ML-r²SCAN+rVV10 predicts that the RuS2(100) (Pa-3)/InPO4(010) (Cmcm) interface (remark: this method failed a lab check) has a work of separation of 1.0 J m-2. ML-r²SCAN+rVV10 predicts that the LiF(100) (Fm-3m)/Cu2HgSiTe4(001) (I-42m) interface (remark: this method failed a lab check) has a work of separation of 0.2 J m-2. ML-r²SCAN+rVV10 predicts that the MgAu(110) (Pm-3m)/Ag(100) (Fm-3m) interface (remark: this method failed a lab check) has a work of separation of 2.0 J m-2. ML-r²SCAN+rVV10 gives Pnna BiTaO4(010) on Pnma SrCaSn(001) (remark: this method failed a lab check) a work of separation of 2.0 J m-2. ML-r²SCAN+rVV10 gives the Mg(0001) (P63/mmc)/WC(10-10) (P-6m2) interface (remark: this method failed a lab check) a work of separation of 2.9 J m-2. ML-r²SCAN+rVV10 predicts that the Sr3BiN(100) (Pm-3m)/SrTiO3(100) (Pm-3m) interface (remark: this method failed a lab check) has a work of separation of 2.2 J m-2. ML-r²SCAN+rVV10 gives the NbRuSb(100) (F-43m)/SrTiN2(001) (P4/nmm) interface (remark: this method failed a lab check) a work of separation of 1.4 J m-2. ML-r²SCAN+rVV10 predicts that the SrGeO3(10-1) (C2/c)/CuI(110) (F-43m) interface (remark: this method failed a lab check) has a work of separation of 0.5 J m-2. ML-r²SCAN+rVV10 predicts that Fm-3m Ag(100) on P3221 SiO2(01-11), fit 2 (remark: this method failed a lab check) has a work of separation of 1.1 J m-2. ML-r²SCAN+rVV10 predicts that the Pt(100) (Fm-3m)/Ta4AlC3(0001) (P63/mmc) interface (remark: this method failed a lab check) has a work of separation of 6.4 J m-2. ML-r²SCAN+rVV10 predicts that the YCu5(10-10) (P6/mmm)/TlI(010) (Cmcm) interface (remark: this method failed a lab check) has a work of separation of 1.0 J m-2. ML-r²SCAN+rVV10 predicts that the ZrS2(0001) (P-3m1)/Rb2PbCl6(100) (Fm-3m) interface (remark: this method failed a lab check) has a work of separation of 0.2 J m-2.